Please note that all values here are machine-learned estimates of the indicated method's results, not actual calculations or measurements. Some random noise has been added.

In the case of the TiN (001)/NbB (010) boundary decorated with O at 6.0 atoms per nm² (remark: not checked against measurements), the work of separation (relaxed, with the impurity staying on whichever surface gives the lower energy) from surrogate r2SCAN meta-GGA is 1.1 J m-2.
For the Cr$_{\mathrm{i}}$-O$_{\mathrm{Ge}}$ associate in zinc-blende SiGe (F$\bar{4}$3m, ordered mixed crystal), the binding energy (energy released on pairing) for neutral defects at the surrogate HSE06 hybrid DFT level of theory is 2.12 eV.
The surrogate r²SCAN+rVV10 result for the relaxed work of separation (impurity left on the energetically preferred surface) of the Pt (111)/SnO2 (101) boundary decorated with O at an areal density of 10.1 nm^-2 (remark: this method failed a lab check: a work of adhesion's change between two substrates) is 1.2 J m-2.
Result for a film of Pt (111) on Li2SiO3 (100) with S at a coverage of 0.20 ML at the interface (remark: not checked against measurements), surrogate r2SCAN meta-GGA level, interfacial work of separation (both surfaces relaxed, impurity retained by the one that binds it more strongly): 0.2 J m-2.
The surrogate HSE06 hybrid DFT result for the interstitial detachment energy (cost of moving the added interstitial far from the cluster, all species neutral) of Si containing interstitial Pd attached to the Ge2V complex is 4.2 eV.
At the surrogate r²SCAN+rVV10 level, the relaxed work of adhesion for Ag (111) on C-terminated WC (0001) with S at 11.7 atoms per nm² where the two meet (remark: this method has passed no lab check, and failed one on pairs that react) is 0.7 J m-2.
Our surrogate r2SCAN meta-GGA estimate of the interfacial segregation energy for substitutional B on the Si site at the plane of contact between amorphous Si0.7Ge0.3O2 and Si (100) (remark: an idealized interface; a learned potential made the glass) is -0.9 eV.
What does surrogate HSE06 hybrid DFT give for the E_bind (positive = bound) for neutral defects of the Br-Sc pair (Br_N–Sc_i) in zinc-blende boron nitride? 0.42 eV.
